Au(111) on LaScO3(100) (orthorhombic perovskite structure)
functional: ML-r²SCAN+rVV10 with HSE06 band edges
n-SBH: 3.2 eV

Sr(001) on Ta2O5(110) (B-type pentoxide structure)
functional: ML-r²SCAN+rVV10 with HSE06 band edges
n-SBH: 0.5 eV

NaTaO₃(001) (orthorhombic perovskite type)–Ni(111) interface
functional: ML-r²SCAN+rVV10 with HSE06 band edges
n-SBH: 0.4 eV

Ti-terminated CaTiO₃(010) (orthorhombic perovskite type)–Al(001) interface
functional: ML-r²SCAN+rVV10 with HSE06 band edges
n-SBH: 0.2 eV

K-terminated KMgF₃(001) (cubic perovskite type)–Rh(001) interface
functional: ML-r²SCAN+rVV10 with HSE06 band edges
n-SBH: 5.7 eV

SnO(001) (litharge type)–W(110) interface
functional: ML-r²SCAN+rVV10 with HSE06 band edges
n-SBH: -0.1 eV

TiO₂(110) (brookite structure)–Sb(0001) interface
functional: ML-r²SCAN+rVV10 with HSE06 band edges
n-SBH: 0.6 eV

Au(111) on Li2SiO3(100) (lithium metasilicate structure)
functional: ML-r²SCAN+rVV10 with HSE06 band edges
n-SBH: 4.5 eV